Output of a DFT surrogate for materials that may not exist (not calculations)

When C10H4Br4Bi2 (P-1) is calculated with ML-r²SCAN+rVV10, the hole mass is 1.75 m_e.
When Mg2(SO4)S (P-1) is calculated with ML-r²SCAN+rVV10, the hole mass is 2.22 m_e.
When LaPtNbO6 (P2_1/m) is calculated with ML-r2SCAN, the hole mass is 2.87 m_e.
When BaSc2CdGe8N14 (P2_1/c) is calculated with ML-r2SCAN, the hole mass is 3.3 m_e.
We ran ML-r²SCAN+U+rVV10 on Cs2In3Cu3O10 (C2/c) and found that its hole mass is 5.4 m_e.
We ran ML-r²SCAN+U on Ra3Mn3Fe2Bi3O18 (Cmcm) and found that its hole mass is 5.5 m_e.
When H29PtC31NO14 (P1) is calculated with ML-r²SCAN+rVV10, the hole mass is 12.1 m_e.
We ran ML-HSE06 with spin-orbit coupling where it matters, averaged at 300 K, over all directions on Cu2CdSnTe3S (Cm) and found that its mean hole mass in HSE06 is 0.44 mₑ.
We ran ML-r²SCAN+rVV10 on vanadyl arsenate (P4/n) and found that its hole mass is 3.4 m_e.
When (H3O)Cl·5H2O (Pbcm) is calculated with ML-r²SCAN+rVV10, the hole mass is 11.9 m_e.
When Ag2CdZn3Al2S8 (P1) is calculated with ML-r2SCAN, the hole mass is 1.67 m_e.
We ran ML-r²SCAN+rVV10 on PbBi2NiO6 (P2_1/c) and found that its hole mass is 2.43 m_e.